According to ML-DFT-r2SCAN, the (12-32) surface of rhombohedral calcium copper sulfide (CaCu3S3) in No. 148 has a surface energy of 0.5 J/m2.

At the ML-DFT-r2SCAN level, monoclinic Y4N2S3 in No. 3 shows a shear modulus of 46 GPa.

At the ML-DFT-r2SCAN level, orthorhombic Sr5DyPAu4 in No. 58 shows a formation energy of -0.9 eV/atom.

According to ML-r2SCAN+rVV10 with HSE06 band edges, Co(0001) on YTaO4(010) (M′-fergusonite structure) has an electron barrier of 1.2 eV.

At the ML-DFT-r2SCAN level, the (010) surface of CaBe5P4 in P21/c shows an ionization energy of 4.4 eV.

At the ML-r2SCAN+rVV10 level, Fm-3m KCl(110) on Fd-3m La2Zr2O7(110) (remark: this method failed a lab check) shows a work of separation of 0.5 J/m².

According to ML-DFT-r2SCAN, trigonal AlSbTeO6 in No. 149 has a mean electron effective mass of 0.6 m_e.

According to ML-r2SCAN+rVV10, Ba2ZnN2(110) on PtGe2(110), coincidence cell 2 (remark: this method failed a lab check) has a work of separation of 1.4 J/m².

At the ML-r2SCAN+rVV10 level, a neutral O vacancy in Ca2GdAl3Si2O12 in P3m1 (O-rich) shows a formation energy of 6.4 eV.

According to ML-DFT-HSE06, a V_{O}⁰ center in orthorhombic barium pyroborate in No. 71 (O-rich regime) has a formation energy of 5.7 eV.

According to ML-DFT-r2SCAN, amorphous Se-Te-Sb (36 at.% Te and 26 at.% Sb, balance Se) (remark: a learned potential made the glass) has a static dielectric constant of 35.

According to ML-DFT-r2SCAN, the Y5Sn3/6H-SiC(000-1) interface has an interface energy of 1.6 J/m².

According to ML-r2SCAN+rVV10, triclinic C8H8ClNO4S in No. 2 has a mean electron effective mass of 7 m_e.

According to ML-DFT-r2SCAN, the crystalline AlRu/a-HfSiO4 interface (remark: a learned potential made the glass; this method failed a lab check) has an effective work function of 4.4 eV.

At the ML-DFT-r2SCAN level, ZrSi2 on ZnO(0001) shows an interface energy of -3.0 J/m².

At the ML-DFT-HSE06 level, Rb vacancy in RbBeP in P63/mmc (remark: further charges may be stable) shows a transition level above valence band (0/-1) of 0.1 eV.

At the ML-r2SCAN and r2SCAN+rVV10 level, cubic Rb2SeI6 in No. 225 shows an electronic permittivity of 6.2.

At the ML-r2SCAN+rVV10 with HSE06 band edges level, BaMg2P2(0001) on top of Sr3V2O8(0001) shows a valence offset (film less substrate) of 3.7 eV.

At the ML-DFT-r2SCAN level, monoclinic yttrium oxyorthogermanate in No. 14 shows a static dielectric constant of 13.

According to ML-DFT-r2SCAN, trigonal Si5Bi10Mo4Ir6 in No. 156 has a plasma frequency of 2.2 eV.

According to ML-r2SCAN+rVV10, a dilute Zn dopant in bismuth-II has a heat of solution from its element of 0.6 eV.

According to ML-r2SCAN+rVV10, LiTlPo in P4/nmm has a shear modulus of 10 GPa.

According to ML-r2SCAN+rVV10 with HSE06 band edges, monolayer ZrSe2 on Sb(01-12) (remark: this method failed a lab check) has an electron barrier of 0.2 eV.

According to ML-DFT-r2SCAN, V3Fe10PdAu3 in C2/c has a shear modulus of 61 GPa.

According to ML-DFT-r2SCAN, orthorhombic K-Au-In compound K3Au2In5 in No. 38 has an estimated band gap of 0.0 eV.

According to ML-r2SCAN+rVV10, the (100) L2₁ GaVCr2 surface has a surface energy of 2.4 J/m2.

At the ML-DFT-HSE06 level, a N_{O} center in orthorhombic lanthanum indium oxide (La3InO6) in No. 36 (remark: further charges may be stable) shows a transition level above valence band (+1/0) of 1.9 eV.

According to ML-DFT-r2SCAN, the CdRu/a-HfO2 interface (remark: a learned potential made the glass) has a unrelaxed work of separation of 0.6 J/m².

According to ML-DFT-r2SCAN, the (210) surface of cubic hafnium zinc nitride (Hf3ZnN) in No. 221 has a surface energy of 2.1 J/m2.

At the ML-r2SCAN+rVV10 with HSE06 band edges level, KCl(100) on top of Ca3VN3(100) shows a valence offset (film less substrate) of -4.6 eV.

At the ML-r2SCAN with hybrid band edges level, an a-Ge0.8Ga0.2O1.9/GaP stack (remark: a learned potential made the glass; this method failed a lab check) shows an electron barrier of 0.3 eV.

At the ML-DFT-r2SCAN level, a dilute Cu solute in Ti in P63/mmc shows a heat of solution from its element of 0.4 eV.